Estimates for ideal, clean interfaces

Zr₂Si(001) (I4/mcm)/LaRu₂(111) (Fd3̄m) stack by ML-r²SCAN+rVV10 => work of separation 3.1 J m-2
YSi₂(112̄0) (P6/mmm)/Ga₂Te₅(100) (I4/m) stack by ML-r²SCAN+rVV10 (remark: this method failed a lab check: work of separation) => work of separation 0.5 J m-2
Hf₂Si(001) (I4/mcm)/Ag₂BaGeS₄(001) (I4̄2m) stack by ML-r²SCAN+rVV10 (remark: this method failed a lab check: work of separation) => work of separation 3 J m-2
PtIn₂(111) (Fm3̄m)/Cu₂SnTe₃(101) (Imm2) stack by ML-r²SCAN+rVV10 => work of separation 1.3 J m-2
Ca(111) on top of NiGe(011) by ML-r²SCAN+rVV10 (remark: this method has passed no lab check, and failed one on pairs that react) => work of separation 2.4 J m-2
HoTl(100) (Pm3̄m)/ScB₁₂(100) (Fm3̄m) stack by ML-r²SCAN+rVV10 => work of separation 3.8 J m-2
Ta₄AlC₃(0001) (P6₃/mmc)/MgO₂H₂(0001) (P3̄m1) stack by ML-r²SCAN+rVV10 (remark: this method failed a lab check: work of separation) => work of separation 0.6 J m-2
V(110) on top of MgWO₄(1̄11) by ML-r²SCAN+rVV10 (remark: this method failed a lab check: a work of adhesion's change between two substrates) => work of separation 2.9 J m-2
TmIn₃(111) (Pm3̄m)/Ho₂O₂Se(0001) (P3̄m1) stack by ML-r²SCAN+rVV10 (remark: this method failed a lab check: work of separation) => work of separation 1.1 J m-2
TiW(110) (Fd3̄m) [bcc (110)]/HfSe₃(001) (P2₁/m) stack by ML-r²SCAN+rVV10 (remark: this method failed a lab check: work of separation) => work of separation 3.2 J m-2
CuMnAs(001) (P4/nmm)/Co₂B(211) (I4/mcm) stack by ML-r²SCAN+rVV10 => work of separation 3.6 J m-2
TaIrTe₄(001) (Pmn2₁)/Ag₂BaS₂(0001) (P3̄m1) stack by ML-r²SCAN+rVV10 (remark: this method failed a lab check: work of separation) => work of separation 0.5 J m-2
Pm-3m TbZn(100) on Fd-3m TiW(100) [bcc (100)] by ML-r²SCAN+rVV10 => work of separation 3.3 J m-2
TbZn(110) (Pm3̄m)/TiB₂(101̄1) (P6/mmm) stack by ML-r²SCAN+rVV10 => work of separation 2.9 J m-2
R-3m NaYS2(10-14) on Pnma SrZrO3(101) by ML-r²SCAN+rVV10 => work of separation 1.7 J m-2
Ca₃GeO(110) (Imma)/Cs₂TeBr₆(111) (Fm3̄m) stack by ML-r²SCAN+rVV10 => work of separation 1.5 J m-2
NbIr(101) (P4/mmm)/BaMg₂Bi₂(101̄1) (P3̄m1) stack by ML-r²SCAN+rVV10 (remark: this method failed a lab check: work of separation) => work of separation 1.7 J m-2
Cmcm SrSn(111) on F-43m ScPtSb(100) by ML-r²SCAN+rVV10 (remark: this method failed a lab check: work of separation) => work of separation 1.3 J m-2
Mg₃NF₃(100) (Pm3̄m)/XeF₂(101) (I4/mmm) stack by ML-r²SCAN+rVV10 => work of separation 0.7 J m-2
Pm-3m Ba3SnO(100) on Fm-3m TiN(100) by ML-r²SCAN+rVV10 => work of separation 1 J m-2
V₃Si(110) (Pm3̄n)/ZnSnAs₂(110) (I4̄2d) stack by ML-r²SCAN+rVV10 (remark: this method failed a lab check: work of separation) => work of separation 3.6 J m-2
Ti₃AlC(111) (Pm3̄m)/TiSi₂(010) (Cmcm) stack by ML-r²SCAN+rVV10 => work of separation 4.3 J m-2
SiSe₂(010) (Ibam)/CuAlO₂(011̄2) (R3̄m) stack by ML-r²SCAN+rVV10 => work of separation 0.4 J m-2
Mo(110) (Im3̄m)/Sr(101̄0) (P6₃/mmc) stack by ML-r²SCAN+rVV10 => work of separation 2.2 J m-2